Estimated by a model fitted to DFT

* fluorite CeO2, gallium–fluorine defect pair (Ga_Ce–F_i): estimated HSE06 (remark: shallow levels aren't counted) transition level above valence band (0/-2) 1.29 eV
* Al2O3 in C2/m, Cd migration by the interstitial mechanism, θ-phase, charge +2: ML-HSE06 migration barrier 0.83 eV
* HfO2 (hafnium oxide) in P21/c, no. 14, chromium interstitial migration, monoclinic, 2+ charge state: ML-estimated r2SCAN migration barrier 2.88 eV
* zinc-blende GaAs in F-43m, S on As's site next to interstitial Li: ML-HSE06 (remark: shallow levels aren't counted) transition level below conduction band (+2/0) 0.21 eV
* tetragonal SrTiO3 in I4/mcm, no. 140, beryllium–scandium defect pair (Be_Sr–Sc_Ti): ML-HSE06 (remark: shallow levels aren't counted) transition level above valence band (0/-1) 0.56 eV
* diamond cubic Si, oxygen–tin defect pair (O_Si–Sn_Si): estimated HSE06 binding energy (positive if they attract) (O_Si(0) + Sn_Si(0) → O_Si–Sn_Si(0)) 0.79 eV
* HfZrO4 in Pc, Lu on Zr's site next to W on Zr's site, an ordered alloy: ML-predicted HSE06 binding energy (positive if they attract) (Lu_Zr(-1) + W_Zr(+1) → Lu_Zr–W_Zr(0)) 0.25 eV
* ZnSe in F-43m, Re migration by the vacancy mechanism, zinc-blende, on Zn's site, paired with a vacancy of Zn, charge +3: estimated r2SCAN migration barrier 2.17 eV
* InGaZnO4 (indium gallium zinc oxide) in P2/m, no. 10, silver–gallium defect pair (Ag_Ga–Ga_O), alloy with ordered site occupancy: ML-predicted HSE06 (remark: shallow levels aren't counted) transition level below conduction band (+4/+3) 2.54 eV
* hexagonal BN, hafnium–selenium defect pair (Hf_B–Se_N): ML-predicted HSE06 (remark: shallow levels aren't counted) transition level above valence band (+1/0) 2.85 eV
* GaSb (gallium antimonide) in F-43m, no. 216, tantalum interstitial migration, zinc-blende, 2+ charge state: surrogate r2SCAN migration barrier 1.56 eV
* TiN in Fm-3m, Ag migration by the vacancy mechanism, rock-salt, on N's site, paired with a vacancy of N: estimated r2SCAN migration barrier 4.37 eV
* cubic Sc2O3 in Ia-3, Zr on Sc's site next to interstitial Cl: ML-estimated HSE06 binding energy (positive if they attract) (between neutral defects) 1.88 eV
* monoclinic ZrO2 in P21/c, Cl on O's site next to interstitial C: surrogate HSE06 binding energy (positive if they attract) (Cl_O(0) + C_i(-2) → Cl_O–C_i(-2)) 0.58 eV
* cubic AlAs, strontium–zinc defect pair (Sr_Al–Zn_Al): estimated HSE06 (remark: shallow levels aren't counted) transition level above valence band (-1/-2) 0.93 eV
* 4H-SiC, antimony–scandium defect pair (Sb_C–Sc_Si): estimated HSE06 (remark: shallow levels aren't counted) transition level above valence band (+2/+1) 0.3 eV